Calculated results with some random noise added

Task: estimate the approximate r2SCAN result for Sn_int, q = 0 in MoS2 (bulk 2H, unpaired electrons: 2) (remark: r2SCAN's barrier changed by -0.24 eV from the smaller supercell to the larger, so it may not be converged in the cell's size; In r2SCAN, at the lowest form, 2.0 electrons are in levels that lie above the host's conduction edge or under 0.15 eV below it, so they may be the host's, and the defect may not hold this charge there; In r2SCAN, at the highest saddle, 1.0 electrons are in levels that lie above the host's conduction edge or under 0.15 eV below it, so they may be the host's, and the defect may not hold this charge there; If the spin changes on the way, to 0 unpaired electrons, the barrier in r2SCAN could be as low as 0.82 eV).
Answer: migration enthalpy (within the (0 0 1) plane) 0.65 eV

Q: What does approximate HSE06 give for a fluorine interstitial in monoclinic ZrO2 (remark: F_i(+1) can rearrange into a lower defect; the host may rearrange around F_i(0); F_i can rearrange into a lower defect)?
A: The transition level above valence band (+1/0) is 1.05 eV.

Task: estimate the approximate HSE06 result for a complex of the Sr-on-Hf substitution and the La-on-Hf substitution at nearest-neighbour separation in HfZrO4 in Pc (an ordered alloy) (remark: the host may rearrange around La_Hf–Sr_Hf(+1); the host may rearrange around Sr_Hf(+1)).
Answer: binding energy (positive if they attract) (La_Hf(0) + Sr_Hf(+1) → La_Hf–Sr_Hf(+1)) 0.28 eV

Task: estimate the approximate HSE06 result for an interstitial F atom and the Mg_Si substitutional defect side by side in 4H-SiC.
Answer: location of ε(-1/-3) above the valence band edge 2.08 eV

Task: estimate the approximate r2SCAN result for the Sb_As–V_As complex [+1] in AlAs (zinc-blende) (remark: The lowest form's or the saddle's largest moves, in the smaller cell and then in HSE06, add up to over 0.8 Å, so HSE06's value is less sure).
Answer: diffusion barrier (in all three dimensions) 3.48 eV

Task: estimate the approximate HSE06 result for a complex of a N atom occupying an As site and a vacant As site in zinc-blende GaAs (remark: N_As–v_As can rearrange into a lower defect; v_As can rearrange into a lower defect).
Answer: pair binding energy (N_As(0) + v_As(+3) → N_As–v_As(+3)) 0.17 eV

Q: What does approximate HSE06 give for Ti at a Hf site next to a F atom at an interstitial site in monoclinic HfO2 (remark: Ti_Hf–F_i can rearrange into a lower defect; F_i can rearrange into a lower defect)?
A: The binding energy (positive if they attract) (Fermi level at the conduction band's bottom) is -0.12 eV.

Q: What does approximate HSE06 give for Te on P's site next to a vacancy of Ga in zinc-blende GaP (remark: v_Ga can rearrange into a lower defect)?
A: The binding energy (positive if they attract) (between neutral defects) is 2.96 eV.

Task: estimate the approximate HSE06 result for a vacant O site directly beside a vacant O site in wurtzite ZnO.
Answer: energy gain upon v_O(0) + v_O(0) → v_O–v_O(0) 0.59 eV

Q: What does approximate HSE06 give for a nearest-neighbor pair of nitrogen on the oxygen site and boron at a silicon site in alpha-quartz SiO2 in P3221?
A: The defect-pair binding energy for B_Si(-1) + N_O(0) → B_Si–N_O(-1) is 0.4 eV.

Q: What does approximate HSE06 give for the +1 state of diffusing K interstitials in wurtzite BeO?
A: The migration barrier (within the (0 0 1) plane) is 1.05 eV.

Q: What does approximate HSE06 give for a vacant Ga site beside C on the Ga site in wurtzite GaN?
A: The ε(0/-1) − E_V is 1.28 eV.

Task: estimate the approximate HSE06 result for Bi on the Si sublattice next to substitutional Pt on the Si site in silicon (remark: Bi_Si–Pt_Si(-1) has rearranged away from the named sites; Bi_Si–Pt_Si(-2) has rearranged away from the named sites; at or just beyond a band edge in HSE06).
Answer: transition level above valence band (-1/-2) 1.62 eV

Task: estimate the approximate r2SCAN result for interstitial P atoms [+1] in BN in F-43m (zinc-blende) (remark: At the highest saddle the closed shell isn't the lowest electronic state).
Answer: activation energy for migration (in all three dimensions) 3.92 eV

Task: estimate the approximate HSE06 result for the Fe_Ga substitutional defect next to Cl occupying one O site in β-Ga2O3 in C2/m.
Answer: complex binding energy, Cl_O(+1) + Fe_Ga(-1) → Cl_O–Fe_Ga(0) 0.71 eV

Task: estimate the approximate HSE06 result for a complex of substitutional B on the C sublattice and substitutional S on the C sublattice in diamond.
Answer: transition level above valence band (+1/0) 3.83 eV